# Approximate values from a learned model for possibly hypothetical materials (not simulated directly)

At the ML-DFT-r2SCAN level, Ir3 Pr2 Si5 (Ibam) shows a rigidity modulus of 78 GPa.
At the ML-r2SCAN+U level, Ni1 O6 Pt1 Ta1 (P42nm) shows a rigidity modulus of 80 GPa.
According to ML-DFT-r2SCAN, N1 O2 Ti6 (Pnnm) has a rigidity modulus of 126 GPa.
At the ML-DFT-r2SCAN level, Fe1 Mn12 Ti3 (I4mm) shows a rigidity modulus of 63 GPa.
At the ML-DFT-r2SCAN level, Hf3CuPd3Si2 (P-62m) shows a rigidity modulus of 77 GPa.
At the ML-DFT-r2SCAN level, Ni1 Sc3 Zn2 (Cmmm) shows a rigidity modulus of 46.3 GPa.
According to ML-DFT-r2SCAN, Al2 In2 Li1 Sb8 Sn1 (Fmmm) has a rigidity modulus of 17.8 GPa.
At the ML-DFT-r2SCAN level, Co1 Cu1 Ga3 (P3m1) shows a rigidity modulus of 69 GPa.
At the ML-DFT-r2SCAN level, Ga1 Hf2 Pd9 (P4/mmm) shows a rigidity modulus of 80 GPa.
According to ML-DFT-r2SCAN, CsCrO3F (cesium fluorochromate) (Pnma) has a rigidity modulus of 8.1 GPa.
At the ML-DFT-r2SCAN level, Ca2 O6 Pb1 Sb1 (P1) shows a rigidity modulus of 55 GPa.
According to ML-DFT-r2SCAN, Al1 O6 Sm3 (P-3m1) has a rigidity modulus of 66 GPa.
According to ML-DFT-r2SCAN, SrTi5O11 (P21/c) has a rigidity modulus of 68 GPa.
At the ML-r2SCAN+rVV10 level, Be3Ga4Hg3S12 (P2) shows a rigidity modulus of 30.5 GPa.
At the ML-DFT-r2SCAN level, Ag2 Au6 Ba24 N3 Sb1 (P-43m) shows a rigidity modulus of 8.0 GPa.
According to ML-DFT-r2SCAN, Si1 Ta6 Zn1 (Fm-3m) has a rigidity modulus of 60 GPa.
According to ML-DFT-r2SCAN, N2 Ti1 Y1 (P63/m) has a rigidity modulus of 99 GPa.
At the ML-DFT-r2SCAN level, Ga1 Pt1 Sr2 (P21/m) shows a rigidity modulus of 15.8 GPa.
At the ML-DFT-r2SCAN level, As2 La1 Rh1 Ru1 (I-4m2) shows a rigidity modulus of 43.7 GPa.
At the ML-DFT-r2SCAN level, Au2 Co1 Fe1 (P4/nmm) shows a rigidity modulus of 39.6 GPa.
According to ML-DFT-r2SCAN, Ag1 Mn1 S4 Sb1 Zr3 (P-1) has a rigidity modulus of 33.9 GPa.
According to ML-DFT-r2SCAN, Cs2Mg3Te4 (Ibam) has a rigidity modulus of 9.9 GPa.
According to ML-DFT-r2SCAN, Fe2 Nb1 Si3 (P-3m1) has a rigidity modulus of 112 GPa.
According to ML-DFT-r2SCAN, Cd2 Ge1 O1 P2 (Cc) has a rigidity modulus of 29.5 GPa.
At the ML-DFT-r2SCAN level, C2 Mo1 Re1 Ta1 (P-3m1) shows a rigidity modulus of 186 GPa.
According to ML-DFT-r2SCAN, Co2 Ga3 Hf3 V1 (P-62m) has a rigidity modulus of 82 GPa.
At the ML-DFT-r2SCAN level, Ga4 Si1 (Imma) shows a rigidity modulus of 20.7 GPa.
According to ML-r2SCAN+rVV10, Be5 Cd2 Cu2 Ge1 S10 (Pmm2) has a rigidity modulus of 40.6 GPa.
According to ML-r2SCAN+U, Cu4 Na1 O12 Ta3 (P-1) has a rigidity modulus of 87 GPa.
According to ML-DFT-r2SCAN, Al2 C13 Nb1 Ta4 Th8 Ti5 (P63/mmc) has a rigidity modulus of 95 GPa.
According to ML-r2SCAN+rVV10, In1 K1 O2 (P63/mmc) has a rigidity modulus of 55 GPa.
At the ML-DFT-r2SCAN level, Cu6 Ga1 Pd12 Pt2 Ti1 (Cmcm) shows a rigidity modulus of 58 GPa.